Properties predicted by machine learning for materials that may not exist.

Pnma SrHfO3(010) on P63/mmc MoSe2(0001) by ML-r2SCAN+rVV10 with HSE06 band edges → Ev(SrHfO3) - Ev(MoSe2) -1.26 eV
HfSb (hafnium antimonide) (Pnma), (2 1 0) surface by ML-r2SCAN meta-GGA → workfunction 4.14 eV
Li6TlIrO6 (lithium thallium iridium oxide) (R-3m), (0001) surface, from the bulk band edges by ML-HSE06 hybrid DFT → IP 4.28 eV
Li2HfTeO6 (Pnn2) by ML-r2SCAN meta-GGA → conduction-band effective mass 0.74 mₑ
TiTcO4 (titanium technetium oxide) (I4_1md), (1 1 0) surface by ML-r2SCAN meta-GGA → IP 6.28 eV
intermetallic V9Ru3Au4 (P4mm) by ML-r2SCAN meta-GGA → bulk elastic modulus 181 GPa
glassy calcium aluminum oxide (Al/(Ca+Al) = 0.49) by ML-r2SCAN meta-GGA (remark: a learned potential made the glass) → static relative permittivity 10.7
CaZrTi2O7 (P-1) by ML-r2SCAN+rVV10 → shear modulus of elasticity 75 GPa
K4Ce3ThS8 (potassium cerium thorium sulfide) (R-3m) by ML-HSE06 hybrid DFT → predicted VBM–CBM gap 0.05 eV
NbZrTi2N4 (P2/m) by ML-HSE06 hybrid DFT → predicted VBM–CBM gap 0.00 eV
glassy germanium silicon aluminum oxide (Si/(Ge+Si+Al) = 0.26, Al/(Ge+Si+Al) = 0.14) by ML-r2SCAN meta-GGA (remark: a learned potential made the glass) → static relative permittivity 5.31
intermetallic LuMg8Cu4 (I4/mmm), (3 0 1) surface by ML-r2SCAN meta-GGA → surface energy 1.08 J/m²
La2SiGaAl2 (P4mm) by ML-r2SCAN meta-GGA → E_f -0.64 eV per atom
intermetallic PtIr8 (P-3m1) by ML-r2SCAN meta-GGA → shear modulus of elasticity 211 GPa
amorphous Te69Se31 by ML-r2SCAN+D3 (remark: a learned potential made the glass) → predicted Eg (without band tails) 0.92 eV
largely disordered Al3Y/Al2O3, with 7 O/nm² at the interface by ML-r2SCAN meta-GGA (remark: a learned potential made the glass; this method failed a lab check) → effective workfunction Φ_eff 3.21 eV